Machine-learning estimates, not calculations

Task: estimate the ML-estimated r2SCAN+rVV10 result for Pm-3m ZrRh3(111) on C2/m NbSb2(10-1).
Answer: interfacial work of separation 2.63 J m⁻²

Q: What does ML-estimated r2SCAN+rVV10 give for cubic SrZrO3(100) with a V5Si3(100) overlayer (remark: this method failed a lab check: work of separation)?
A: The interfacial work of separation is 2.38 J m⁻².

Task: estimate the ML-estimated r2SCAN+rVV10 result for CuBS2(101) with a HfSi(210) overlayer (remark: this method failed a lab check: work of separation).
Answer: interfacial work of separation 1.91 J m⁻²

Task: estimate the ML-estimated r2SCAN+rVV10 result for Li3Sb(111) with a CoSn2(110) overlayer (remark: this method failed a lab check: work of separation).
Answer: interfacial work of separation 1.07 J m⁻²

Q: What does ML-estimated r2SCAN+rVV10 give for Pm-3m ScPt(110) on P3121 BeF2(10-10) (remark: this method failed a lab check: work of separation)?
A: The interfacial work of separation is 1.31 J m⁻².

Task: estimate the ML-estimated r2SCAN+rVV10 result for WTe2(001) with a hexagonal YSi2(10-11) overlayer.
Answer: interfacial work of separation 0.45 J m⁻²

Q: What does ML-estimated r2SCAN+rVV10 give for LaPd3(111) with a MoC(10-10) overlayer?
A: The interfacial work of separation is 3.19 J m⁻².

Task: estimate the ML-estimated r2SCAN+rVV10 result for Au(100) with a TiW(100) [bcc (100)] overlayer.
Answer: interfacial work of separation 4.12 J m⁻²

Q: What does ML-estimated r2SCAN+rVV10 give for MgGeP2(100) with a MnTiO3(01-12) overlayer?
A: The interfacial work of separation is 1.03 J m⁻².

Q: What does ML-estimated r2SCAN+rVV10 give for TiN(001) in contact with VC(110) (remark: this method has passed no lab check, and failed one on pairs that react)?
A: The interfacial work of separation is 2.68 J m⁻².

Q: What does ML-estimated r2SCAN+rVV10 give for HoTe(100) with a Pd16S7(110) overlayer?
A: The interfacial work of separation is 2.2 J m⁻².

Task: estimate the ML-estimated r2SCAN+rVV10 result for CaS(100) with a Cu3NbSe4(100) overlayer.
Answer: interfacial work of separation 0.84 J m⁻²